| compound | space group | system | functional | remark | transition level above valence band (0/-1) [eV] |
|---|---|---|---|---|---|
| Na₂CaHf₄GeO₁₃ | C2/c, #15 | substitutional F impurity at the O site (F_O) | ML-r²SCAN with HSE06 band edges | further charges may be stable | 3.1 |
| Ag₂Al₂Te₃S | C2, #5 | substitutional Si impurity at the Al site (Si_Al) | ML-r²SCAN+rVV10 with HSE06 band edges | further charges may be stable | 1.6 |
| RbAmCrB3S2O6 | P1 | interstitial O | ML-DFT-HSE06 | further charges may be stable | 1.1 |
| Sr₂Ga₂O₅ | Ima2, #46 | Sr-on-Ga antisite defect (Sr_Ga) | ML-r²SCAN with HSE06 band edges | further charges may be stable | 1.0 |
| LiSi₂N₃ | Cmc2₁, #36 | substitutional C impurity at the N site (C_N) | ML-r²SCAN with HSE06 band edges | further charges may be stable | 2.0 |
| CaSc₂TiO₆ | R3, #146 | substitutional Li impurity at the Ca site (Li_Ca) | ML-DD-RSH-CAM | further charges may be stable | 1.9 |
| olivine magnesium orthogermanate | - | substitutional Li impurity at the Mg site (Li_Mg) | ML-r²SCAN with HSE06 band edges | further charges may be stable | 1.7 |
| molybdenum ditelluride | P-6m2, #187 | substitutional Co impurity at the Mo site (Co_Mo) | ML-DFT-HSE06 | further charges may be stable | 0.6 |
| TbCuTe₂ | P3m1, #156 | Cu monovacancy (V_Cu) | ML-DFT-HSE06 | further charges may be stable; 4f levels left out | 0.0 |
| CuGaTeSe | Cc, #9 | substitutional N impurity at the Se site (N_Se) | ML-DFT-HSE06 | further charges may be stable | 0.0 |
| Ca2Zr7O16 | R-3 | Cr on Zr's site | ML-DFT-HSE06 | further charges may be stable | 2.0 |
| Ca₂(Se₂O₅)(SeO₃) | P-1, #2 | substitutional N impurity at the O site (N_O) | ML-r²SCAN with HSE06 band edges | further charges may be stable | 2.2 |
| pyrite-type zinc peroxide | - | H interstitial defect (Hᵢ) | ML-DFT-HSE06 | further charges may be stable | 0.8 |
| ordered Ga₀.₅Al₀.₅P | P-4m2, #115 | substitutional Mg impurity at the Al site (Mg_Al) | ML-DFT-HSE06 | further charges may be stable | 0.0 |
| barium dititanate | Pnma, #62 | substitutional K impurity at the Ba site (K_Ba) | ML-DD-RSH-CAM | further charges may be stable | 1.9 |
| tungsten diselenide | P6₃/mmc, #194 | substitutional N impurity at the Se site (N_Se) | ML-r²SCAN+rVV10 with HSE06 band edges | further charges may be stable | 0.3 |
| C₃H₁₂NNaO₈P₂ | P-1, #2 | interstitial Na (Naᵢ) | ML-DFT-HSE06 | further charges may be stable | 6.1 |
| Sr₃AlAs₃ | Cmce, #64 | substitutional Mg impurity at the Al site (Mg_Al) | ML-r²SCAN+rVV10 with HSE06 band edges | further charges may be stable | 0.1 |
| Sr₂ZnSiS₅ | P4/nmm, #129 | S monovacancy (V_S) | ML-r²SCAN+rVV10 with HSE06 band edges | further charges may be stable | 3.0 |
| copper tantalum telluride | P-43m, #215 | H interstitial defect (Hᵢ) | ML-DD-RSH-CAM | further charges may be stable | 0.9 |
| Ag₂CuAsO₄ | P1, #1 | substitutional Si impurity at the As site (Si_As) | ML-DFT-HSE06 | further charges may be stable | 0.3 |
| SrCaAg₂P₂ | P-3m1, #164 | substitutional Li impurity at the Sr site (Li_Sr) | ML-r²SCAN with HSE06 band edges | further charges may be stable | 0.0 |
| YCuOSe | P4/nmm, #129 | substitutional Ti impurity at the Y site (Ti_Y) | ML-r²SCAN with HSE06 band edges | further charges may be stable | 2.0 |
| ZnBeSi₂N₄ | I-4, #82 | substitutional Li impurity at the Be site (Li_Be) | ML-r²SCAN with HSE06 band edges | further charges may be stable | 1.0 |